Estimates, from a fitted model

# ML-estimated thermal conductivity [W/(cm K)]; ML-estimated elastic modulus [gigapascals]
BaCaAl4O8 is 0.0274 132
Y₃Rh₄.₉₂Au₀.₀₈O₁₂ is 0.063 187
MoS₂Cl₁₂ is 0.0124 13.9
Te₀.₉₉₅S₀.₀₀₅ is 0.0188 43.1
K₂ZrWO₆ is 0.056 217
ordered Ba₀.₅Ca₀.₅Bi is 0.117 45.7
Ge₀.₈Si₀.₂O₂ is 0.064 86
Y₀.₃Sc₀.₇LiF₄ is 0.0417 89